Task: estimate the ML-r²SCAN result for the (001) surface of Sc5Al6In4N15 (space group P4/n).
Answer: surface energy 1.35 J/m²

Task: estimate the ML-r²SCAN result for a (100)-oriented orthorhombic NaBeAl2As3 surface (space group Ama2).
Answer: surface energy 0.47 J/m²

Task: estimate the ML-r²SCAN result for a (111)-oriented monoclinic Na3UNp2S6 surface (space group C2/m).
Answer: surface energy 0.60 J/m²

Task: estimate the ML-r2SCAN+rVV10 result for a (2-11)-oriented triclinic C20H14ClNO4 surface (space group P-1).
Answer: surface energy 0.13 J/m²

Q: What does ML-r²SCAN give for the (001) surface of CaMgF4 (space group P21/c)?
A: The surface energy is 0.63 J/m².

Task: estimate the ML-PBEsol result for the (011) surface of Ca2RuC2 (space group Pnma).
Answer: surface energy 1.00 J/m²

Task: estimate the ML-r²SCAN result for the (010) surface of Pd6PtZn5 (space group Immm).
Answer: surface energy 1.52 J/m²

Q: What does ML-r²SCAN give for the (010) surface of ScTaO4 (space group C2/c)?
A: The surface energy is 0.78 J/m².

Task: estimate the ML-r²SCAN result for a (111)-oriented monoclinic CaZn31O16Se16 surface (space group P2_1/c).
Answer: surface energy 0.54 J/m²

Q: What does ML-PBEsol give for a (111)-oriented cubic LiCoAl2 surface (space group Fm-3m)?
A: The surface energy is 1.35 J/m².

Q: What does ML-r²SCAN give for the (112) surface of Pd5GeP (space group P4/mmm)?
A: The surface energy is 1.19 J/m².

Task: estimate the ML-r2SCAN+U+rVV10 result for a (11-20)-oriented hexagonal MnBrF2 surface (space group P6_3cm).
Answer: surface energy 0.26 J/m²